Estimates, from a fitted model

Columns: ML-estimated formation enthalpy [eV atom⁻¹]; ML-estimated bulk modulus [gigapascals]; ML-estimated melting point T_m [K]; ML-estimated Debye temperature [K]; ML-estimated thermal conductivity κ [W m⁻¹ K⁻¹]
SeI4 is 0.03 9.8 382 103 0.62
La6MoO12 [R-3] is -3.45 122 2167 380 2.2
trigonal W2NaK3S8 [P-3m1] is -1.03 16.0 901 178 1.2
Fe0.8Cr0.2S1.33 is -0.64 84 1401 404 3.5
scandium bromide (ScBr3) is -1.99 15.5 1009 165 1.7
Hf2As is -0.92 138 2449 264 10
RbCu9C2N9 is 0.24 55 894 269 1.7
NaCu2Se2 is -0.55 45.9 1055 218 5.3
TbTeF is -2.84 64 1719 245 2.6
Y4Co13N4 is -0.55 166 1611 398 12
Be0.18Mg0.82O is -3.11 165 2477 925 16
MnSe6O13 is -1.02 38.5 743 275 1.9
Hg4CaB12C2 is -0.05 131 1610 469 10
ZnRbBr3 is -1.55 13.5 646 132 0.53
TlLu7Se11 is -1.88 56 1807 198 1.3
OsLu is -0.33 162 2472 246 52
monoclinic Cu3BS3 [P21/c] is -0.36 66 1130 278 1.6
LaNaRb2Cl6 is -2.44 18.5 980 190 0.79
Zr3P5 is -1.22 140 1923 478 7.5
Pt2Ho2O7 is -2.24 218 2052 398 5.8
Al10Sr11 is -0.23 31.7 1095 266 4.0
FeSi3V2 is -0.49 182 1691 603 4.7
SnH8N2F6 is -1.44 21.7 504 330 2.0
Pt5Pd is 0.00 272 1883 243 60